Compound  Symmetry  Case  Theory  Result
CoTi<sub>3</sub>O<sub>7</sub>  No. 11  (100) surface  an ML model of the study of adsorption in HSE06+D4 (starting from r2SCAN's structures)  OH adsorption energy (HSE06+D4) 1.19 eV
Y<sub>2</sub>PtGa<sub>2</sub>  No. 12  (131) surface  an ML model of the study of adsorption in HSE06+D4 (starting from r2SCAN's structures)  H adsorption energy (HSE06+D4) -0.84 eV
Co<sub>2</sub>Ge<sub>3</sub>  No. 15  (110) surface  ML-RPBE  H adsorption energy (RPBE) -0.14 eV
Al<sub>16</sub>V<sub>49</sub>Fe<sub>3</sub>Pt<sub>9</sub>  No. 217  (110) surface  ML-RPBE  H adsorption energy (RPBE) -0.87 eV
Bi<sub>2</sub>MoO<sub>5</sub>  No. 14  (11-1) surface  ML-r2SCAN meta-GGA  adsorption energy of OH calculated with the r²SCAN functional -0.68 eV
Gd<sub>4</sub>RhCd  No. 216  (110) surface  ML-RPBE  H adsorption energy (RPBE) -0.79 eV
ScNiIn  Pmma  (001) surface  ML-r2SCAN meta-GGA  hydrogen adsorption energy calculated with the r²SCAN functional -0.33 eV
Y<sub>12</sub>Cr<sub>2</sub>FeTe<sub>3</sub>Se<sub>6</sub>  No. 13  (121) surface  ML-RPBE  N adsorption energy (RPBE) -1.77 eV
ordered In<sub>0.75</sub>Al<sub>0.25</sub>As  No. 71  (103) surface  ML-RPBE  H adsorption energy (RPBE) 0.26 eV
MnSnO<sub>3</sub>  No. 148  (01-12) surface  an ML model of the study of adsorption in HSE06+D4 (starting from r2SCAN's structures)  H adsorption energy (HSE06+D4) -0.51 eV
Ag<sub>2</sub>TeMoW<sub>2</sub>O<sub>9</sub>  No. 221  (100) surface  ML-r2SCAN meta-GGA  adsorption energy of N<sub>2</sub> calculated with the r²SCAN functional 1.26 eV
Pt<sub>2</sub>ZnSn  No. 123  (111) surface  ML-RPBE  CO adsorption energy (RPBE) -0.67 eV
InVO<sub>4</sub>  No. 12  (10-1) surface  ML-RPBE  H adsorption energy (RPBE) -0.11 eV
LaSiAs<sub>3</sub>  No. 33  (110) surface  ML-RPBE  H adsorption energy (RPBE) 0.02 eV
ScZr<sub>3</sub>AlN<sub>3</sub>  No. 221  (100) surface  ML-r2SCAN meta-GGA  hydrogen adsorption energy calculated with the r²SCAN functional -0.69 eV
KBS4O14  Cc  (010) surface  an ML model of the study of adsorption in HSE06 (starting from r2SCAN's structures)  adsorption energy E<sub>ads</sub> of F at the HSE06 level 1.79 eV